Surrogate-model predictions

With estimated r²SCAN+rVV10, we obtain for hexagonal Hf5Ge3 (10-10) on a L-Mg2NF (001) substrate (remark: this method failed a lab check: work of separation) a work of separation of 1.6 J/m². With estimated r²SCAN+rVV10, we obtain for rhombohedral Ga2O3 (01-12) on a ferroelectric orthorhombic ZrO2 (100) substrate a work of separation of 2.3 J/m².